Machine-learning estimates for materials that may not exist (not simulated directly)

[ML-HSE06] Ca6Si2SnS12 (Pnma), Li on Ca's site (remark: further charges may be stable): (0/-1) acceptor level above the valence band = 0.62 eV
[ML-r2SCAN] amorphous Zr₆₈B₂₃N₉ (remark: a learned potential made the glass): mass per unit volume = 6.22 g cm⁻³
[ML-r2SCAN] Ag₉As₂PSe₉ (P2₁/c): high-frequency dielectric constant ε∞ (r2SCAN) = 9.9
[ML-r2SCAN] SrZnBi₂ (Cmcm): modulus of elasticity in shear = 17.2 GPa
[ML-r2SCAN] AlGa₅Cu₉Ir (P4/mmm): plasma frequency = 6.21 eV
[ML-r²SCAN+rVV10] BaGa₂Te₄ (P4̄2m) (remark: without LO-TO splitting): highest Γ-point phonon frequency = 223 1/cm
[ML-r²SCAN+rVV10] amorphous 42.3Y₂O₃·37.8Ta₂O₅·19.8TiO₂ (remark: a learned potential made the glass): mass per unit volume = 6.54 g cm⁻³
[ML-r2SCAN] Zr (P6/mmm), dilute Pd solute: E_sol relative to the pure solute element = -0.56 eV
[ML-r2SCAN] KGdCu2P2 (Cm): plasma frequency = 1.01 eV
[ML-r²SCAN+rVV10] amorphous Hf58Nb25Si17 oxide (remark: a learned potential made the glass): formation energy E_f = -3.35 eV atom⁻¹
[ML-PBEsol] Tm₂Zr₂NbB₂C₂ (C2/m): electron-phonon resistivity at 300 K = 59 uOhm cm
[ML-r2SCAN] Mo₂Ni₁₇ (P6₃/mmc): formation energy per atom = 0.03 eV atom⁻¹
[ML-HSE06] CrF₂ (Pbcn): estimated electronic band gap = 3.96 eV
[ML-r²SCAN+rVV10] amorphous Ge14Te65Se21 (remark: a learned potential made the glass): tensile modulus = 18.0 GPa
[ML-r2SCAN] VRuPt₃ (P6₃/mcm): electron-phonon resistivity at 300 K = 35.7 uOhm cm
[ML-DD-RSH-CAM] Li₄GaB₅O₁₁ (P2₁2₁2₁), Bᵢ (remark: further charges may be stable): (+1/0) donor level above the valence band = 6.47 eV